CuAuO2 (F222, orthorhombic) | ML-HSE06 | optical permittivity ε_opt: 7.02
MgGe2Se5 (C2221) | ML-HSE06 | optical permittivity ε_opt: 5.86